At the ML-r2SCAN meta-GGA level, La7Si24Ge [Cm] shows an energy of the lowest-lying plasmon of 15.1 eV.
According to ML-r²SCANh, Si3As2Se3 [Cmc21] has a net spin moment of 0.000 Bohr magnetons per atom.
According to ML-r²SCAN with HSE06's shift, a-MgO–HfO2 (95 mol% MgO, 5 mol% HfO2) (remark: a learned potential made the glass; this method failed a lab check) has an index of refraction (n) for 633 nm light of 1.737.
At the ML-r²SCAN+rVV10 level, ordered Mg0.5Zn0.5Se2 [P21/c] shows a ZPVE of 28.7 meV atom⁻¹.